Provenance: each value below was estimated by a machine-learned model emulating the named method, and none was calculated or measured. Some random noise has been added.

With exchange and correlation described by ML-r2SCAN meta-GGA, the energy of segregation (dopant at the optimal interface site minus dopant in the semiconductor) for an interstitial F atom at the junction of WC (WC type) and Si(001) (remark: an idealized interface) is -1.11 eV.
For interstitial Ta at the ZrGe/Ge(110) interface (remark: an idealized interface), ML-r2SCAN meta-GGA gives the segregation energy (energy change on moving the dopant from inside the semiconductor to its most stable interface site) as -3.60 eV.
Density functional theory with ML-r2SCAN meta-GGA puts the best-site segregation energy for Mg at a site normally held by Si at an interface site in the Rh2Sb/Si(001) stack (remark: an idealized interface) at about -2.9 eV.
For reference, the ML-r2SCAN meta-GGA segregation energy per atom (most stable interface position minus a position inside the semiconductor) for interstitial O at the junction of PdIn and SiGe(001) (remark: an idealized interface) is -0.90 eV.
In this work, the dopant segregation energy (positive if the dopant prefers the semiconductor interior to every interface site) for Cl at an interstitial site at the plane of contact between Ta2C and Ge(111) (remark: an idealized interface) at the ML-r2SCAN meta-GGA level is -2.0 eV.
For an interstitial Co atom at the YCu2/Si(111) interface (remark: an idealized interface), ML-r2SCAN meta-GGA gives the solute segregation energy (energy with the dopant at its preferred interface site less that with it in the semiconductor) as -1.9 eV.
Within ML-r2SCAN meta-GGA, the dopant segregation energy (positive if the dopant prefers the semiconductor interior to every interface site) for In on the Si sublattice sitting between the ErBi film and the Si(110) surface (remark: an idealized interface) comes to -1.7 eV.
For the Al interstitial at the buried interface of Al2O3-covered Si(001) (remark: an idealized interface; a learned potential made the glass), the ML-r2SCAN meta-GGA segregation energy (best interface site versus semiconductor bulk, negative values favour pile-up) is about -2.0 eV.
The predicted interfacial segregation energy (energy at the preferred interface site, taking the semiconductor interior as zero) for an interface between Pb (fcc) and Si(111) containing substitutional Sb on the Si site (remark: an idealized interface), using ML-r2SCAN meta-GGA, is -1.4 eV.
The ML-r2SCAN meta-GGA prediction for the bulk-to-interface segregation energy of a single B interstitial at the ErLaO3/Si(001) interface (remark: an idealized interface; a learned potential made the glass) is about -5.79 eV.
Question: For one As atom in place of a host Si atom placed at the Ni-on-Si(001) interface (remark: an idealized interface), what is the interface segregation energy in ML-r2SCAN meta-GGA? Answer: -0.87 eV.
If ML-r2SCAN meta-GGA is used for the Ta interstitial at the boundary between Si(110) and a film of Al (fcc) (remark: an idealized interface), the resulting interface segregation energy is about -2.3 eV.
